orthorhombic TiTaNi in Cmcm / ML-r²SCAN / mean ε2 over 800–2500 nm (interband only, no Drude term) 55.0
orthorhombic La$_2$RuIrGe$_4$ in Amm2 / ML-r²SCAN / mean ε2 over 800–2500 nm (interband only, no Drude term) 28.1
Sc3PTe2 in P3m1 / ML-r²SCAN / mean ε2 over 800–2500 nm (interband only, no Drude term) 12.3
monoclinic Ho$_3$Au$_4$Sn$_4$ in C2/m / ML-r²SCAN / mean ε2 over 800–2500 nm (interband only, no Drude term) 28.6